Q: What does ML-r2SCAN+rVV10 give for ML GaSe on a Re(0001) electrode?
A: The unrelaxed separation energy per unit area is 1.0 J/m^2.

Q: What does ML-r2SCAN+rVV10 give for monolayer α-In2Se3 (octahedral In down) on VS2?
A: The unrelaxed separation energy per unit area is 0.3 J/m^2.

Task: estimate the ML-r2SCAN+rVV10 result for ML BiOCl on a TiC(100) electrode.
Answer: unrelaxed separation energy per unit area 0.3 J/m^2

Q: What does ML-r2SCAN+rVV10 give for ML WSSe (S side down) on a Cu(100) electrode?
A: The unrelaxed separation energy per unit area is 1.0 J/m^2.

Task: estimate the ML-r2SCAN+rVV10 result for ML InSe on a Cr(110) electrode.
Answer: unrelaxed separation energy per unit area 4.0 J/m^2

Task: estimate the ML-r2SCAN+rVV10 result for ML WS2 on a MoSi2(110) electrode.
Answer: unrelaxed separation energy per unit area 0.7 J/m^2

Task: estimate the ML-r2SCAN+rVV10 result for ML MoSi2N4 on a Mo(111) electrode.
Answer: unrelaxed separation energy per unit area 0.5 J/m^2

Q: What does ML-r2SCAN+rVV10 give for monolayer ZrS3 on Mg(0001)?
A: The unrelaxed separation energy per unit area is 2.6 J/m^2.

Task: estimate the ML-r2SCAN+rVV10 result for monolayer PdSe2 on AuAl2(111).
Answer: unrelaxed separation energy per unit area 2.1 J/m^2

Q: What does ML-r2SCAN+rVV10 give for ML α-In2Se3 (tetrahedral In down) on a NiSi2(110) electrode?
A: The unrelaxed separation energy per unit area is 0.3 J/m^2.

Q: What does ML-r2SCAN+rVV10 give for ML MoSi2N4 on a NbSe2 electrode?
A: The unrelaxed separation energy per unit area is 0.3 J/m^2.

Q: What does ML-r2SCAN+rVV10 give for ML BiOI on a Sn(100) electrode?
A: The unrelaxed separation energy per unit area is 0.3 J/m^2.

Task: estimate the ML-r2SCAN+rVV10 result for ML SnSe2 on a TaN(100) electrode.
Answer: unrelaxed separation energy per unit area 3.6 J/m^2

Q: What does ML-r2SCAN+rVV10 give for ML WSe2 on a CuZn(110) electrode?
A: The unrelaxed separation energy per unit area is 0.6 J/m^2.

Task: estimate the ML-r2SCAN+rVV10 result for ML ZrNCl on a NiSi2(110) electrode.
Answer: unrelaxed separation energy per unit area 0.3 J/m^2

Task: estimate the ML-r2SCAN+rVV10 result for ML InSe on a Pd(111) electrode.
Answer: unrelaxed separation energy per unit area 1.2 J/m^2

Q: What does ML-r2SCAN+rVV10 give for ML BiOCl on a ZrTe2 electrode?
A: The unrelaxed separation energy per unit area is 0.2 J/m^2.

Task: estimate the ML-r2SCAN+rVV10 result for monolayer MoSe2 on AuAl2(111).
Answer: unrelaxed separation energy per unit area 0.6 J/m^2

Task: estimate the ML-r2SCAN+rVV10 result for monolayer ZrNCl on TaSe2.
Answer: unrelaxed separation energy per unit area 0.2 J/m^2

Task: estimate the ML-r2SCAN+rVV10 result for ML HfSe2 on a PdTe2 electrode.
Answer: unrelaxed separation energy per unit area 0.3 J/m^2

Task: estimate the ML-r2SCAN+rVV10 result for monolayer ZrNCl on Cd(0001).
Answer: unrelaxed separation energy per unit area 0.4 J/m^2

Task: estimate the ML-r2SCAN+rVV10 result for monolayer BiOBr on Pd(110).
Answer: unrelaxed separation energy per unit area 0.8 J/m^2

Task: estimate the ML-r2SCAN+rVV10 result for ML α-In2Se3 (tetrahedral In down) on a TiN(100) electrode.
Answer: unrelaxed separation energy per unit area 0.6 J/m^2

Q: What does ML-r2SCAN+rVV10 give for ML HfSe2 on an Ir(110) electrode?
A: The unrelaxed separation energy per unit area is 1.6 J/m^2.